Surrogate-model predictions

[ML-predicted HSE06] zinc blende gallium phosphide, Lu–Sb defect pair (Lu_Ga–Sb_Ga): binding energy ((Lu_Ga–Sb_Ga)^0 from Lu_Ga^0 + Sb_Ga^0, positive means attraction) = 0.14 eV
[estimated HSE06] wurtzite gallium nitride (P6_3mc), P–Sb defect pair (P_N–Sb_Ga): binding energy (neutral pair from neutral constituents, positive means attraction) = 0.03 eV
[ML-HSE06] diamond (carbon), defect pair of Cu at an interstitial site and vanadium at an interstitial site (remark: shallow levels aren't counted): (+/0) donor level above the valence band = 3 eV
[ML-predicted r2SCAN] zirconia (P4_2/nmc), interstitial Ru diffusion, tetragonal, q=+4: migration barrier = 2.84 eV
[ML-predicted HSE06] hafnium oxide (Pca2_1), As–Lu defect pair (As_O–Lu_Hf): binding energy ((As_O–Lu_Hf)^2+ from As_O^3+ + Lu_Hf^-, positive means attraction) = 0.81 eV
[ML-predicted r2SCAN] silicon carbide (F-43m), vacancy-mediated Cd diffusion on the Si sublattice, 3C, q=+2: migration barrier = 4.9 eV
[ML-r2SCAN] NiSi (Pnma), Cu migration by the vacancy mechanism, orthorhombic, on Si's site, paired with a vacancy of Si: migration barrier = 1.63 eV
[ML-predicted HSE06] cubic yttrium oxide, C–Li defect pair (C_O–Li_i): binding energy (neutral pair from neutral constituents, positive means attraction) = 2.81 eV
[surrogate HSE06] wurtzite AlN (P63mc), Be on Al's site next to interstitial Li: binding energy ((Be_Al–Li_i)^+ from Be_Al^0 + Li_i^+, positive means attraction) = 0.47 eV
[ML-predicted HSE06] hexagonal lanthanum oxide (P-3m1), P–W defect pair (P_La–W_La): binding energy ((P_La–W_La)^5- from P_La^3- + W_La^2-, positive means attraction) = 0.63 eV
[ML-HSE06] diamond cubic silicon, H–Na defect pair (H_i–Na_i): binding energy ((H_i–Na_i)^2+ from H_i^+ + Na_i^+, positive means attraction) = -0.32 eV
[surrogate HSE06] ordered Hf0.5Zr0.5O2 (Pc), Zn–Na defect pair (Zn_Zr–Na_i), ordered alloy (remark: shallow levels aren't counted): (2+/+) double donor level above the valence band = 0.4 eV
[ML-predicted HSE06] corundum (alumina), La–Mo defect pair (La_Al–Mo_Al): binding energy (neutral pair from neutral constituents, positive means attraction) = 0.28 eV
[ML-predicted HSE06] magnesium oxide (Fm-3m), Sn–N defect pair (Sn_Mg–N_i): binding energy ((Sn_Mg–N_i)^4+ from Sn_Mg^2+ + N_i^2+, positive means attraction) = -1.72 eV
[surrogate HSE06] c-indium oxide, Cr–H defect pair (Cr_i–H_i): binding energy ((Cr_i–H_i)^+ from Cr_i^0 + H_i^+, positive means attraction) = 0.4 eV
[estimated HSE06] rutile germanium dioxide, Al–Mg defect pair (Al_Ge–Mg_Ge): binding energy ((Al_Ge–Mg_Ge)^0 from Al_Ge^0 + Mg_Ge^0, positive means attraction) = 0.83 eV
[estimated HSE06] zinc-blende GaSb (F-43m), interstitial Cl next to interstitial K: binding energy ((Cl_i–K_i)^0 from Cl_i^- + K_i^+, positive means attraction) = 0.48 eV
[estimated HSE06] titanium dioxide (I4_1/amd), interstitial Ge diffusion, anatase, q=+2: migration barrier = 1.14 eV
[estimated HSE06] hafnium silicate (I4_1/amd), C–Sn defect pair (C_O–Sn_Si) (remark: shallow levels aren't counted): (2+/0) transition level below the conduction band = 4.06 eV
[ML-predicted HSE06] rhombohedral lanthanum aluminate (R-3c), Cu–N defect pair (Cu_La–N_i) (remark: shallow levels aren't counted): (+/0) donor level above the valence band = 1.65 eV
[ML-HSE06] zinc-blende InP (F-43m), C on P's site next to Sc on In's site (remark: shallow levels aren't counted): acceptor ionization energy (0/-) = 0.03 eV
[ML-estimated HSE06] fluorite ceria, vacancy–Mn defect pair (v_O–Mn_i) (remark: shallow levels aren't counted): (2+/+) double donor level above the valence band = 2.65 eV
[estimated HSE06] cubic Sc2O3 (Ia-3), Si on Sc's site next to Y on Sc's site: binding energy ((Si_Sc–Y_Sc)^- from Si_Sc^- + Y_Sc^0, positive means attraction) = 0.25 eV
[estimated HSE06] 2H-tungsten diselenide, B–C defect pair (B_W–C_Se) (remark: shallow levels aren't counted): (2-/3-) triple acceptor level above the valence band = 1.05 eV
[ML-estimated HSE06] zinc blende Si0.5Ge0.5, P–Fe defect pair (P_Ge–Fe_i), ordered alloy: binding energy ((P_Ge–Fe_i)^0 from P_Ge^+ + Fe_i^0 + e⁻, positive means attraction) = 0.07 eV
[surrogate HSE06] diamond-cubic germanium, Te–Fe defect pair (Te_Ge–Fe_i): binding energy ((Te_Ge–Fe_i)^+ from Te_Ge^2+ + Fe_i^0 + e⁻, positive means attraction) = 0.17 eV